# ML estimates for possibly hypothetical materials

- ordered MnTe₀.₅Se₀.₅ in P-4m2, tetragonal, interstitial Mn diffusion, ion charge: 2, path: the easiest: ML-r2SCAN+rVV10 on a learned potential's paths migration energy barrier 0.66 eV
- Zn6PdO8 in Fm-3m, O migration by the vacancy mechanism, charge: -2, path: the easiest: ML-r2SCAN on a learned potential's paths migration energy barrier 1.38 eV
- CrMoN₂ in P3m1, trigonal, Mo diffusion via vacancies, path: the easiest: ML-r2SCAN on a learned potential's paths migration energy barrier 3.05 eV
- SrAu2Si2 in I4/mmm, Sr migration by the vacancy mechanism, path: the easiest: ML-r2SCAN on a learned potential's paths migration energy barrier 2.85 eV
- In in Fd-3m, cubic, In diffusion via vacancies, path: the easiest: ML-r2SCAN on a learned potential's paths migration energy barrier 0.17 eV
- AlHfVO₆ in P-1, triclinic, Hf diffusion via vacancies, ion charge: 2, path: the easiest: ML-HSE06 on a learned potential's paths migration energy barrier 2.63 eV
- Li₃GdS₃ in P-31m, trigonal, interstitial Li diffusion, ion charge: 2, path: the easiest: ML-r2SCAN on a learned potential's paths migration energy barrier 0.60 eV
- Sr₃Ca₃As₄P₄ in Fdd2, orthorhombic, Sr diffusion via vacancies, ion charge: 3, path: the easiest: ML-r2SCAN+rVV10 on a learned potential's paths migration energy barrier 1.21 eV